Estimates, from a fitted model

For each compound: ML-estimated lowest direct gap [electron-volts]; ML-estimated formation enthalpy [eV/atom]; ML-estimated melting point [K]; ML-estimated static dielectric constant
LiTiCl6 = 2.74 -1.69 510 10
Bi3F10Na = 6.18 -2.48 890 27
SnS0.94Se0.06 = 1.27 -0.51 1000 32
Si3NiAs3 = 1.05 -0.22 1100 20
nickel nitride (NiN₄) = 2.86 0.55 730 6.3
NiP₀.₁W₀.₉S₄ = 1.14 -0.53 1100 13
CeSeI = 2.00 -2.02 1600 12
Rb2AgBi(ClBr2)2 = 2.93 -1.30 770 13